Learned estimates of DFT results for possibly hypothetical materials (not first-principles results):

La$_{2}$OBr$_{3}$ (No. 12) by ML-HSE06, on the structure from r²SCAN0 → electronic contribution to the relative permittivity at the HSE06 level 4.75
HoTm2V3O12 (I41/amd) by ML-HSE06 → clamped-ion dielectric permittivity ε(∞) 3.86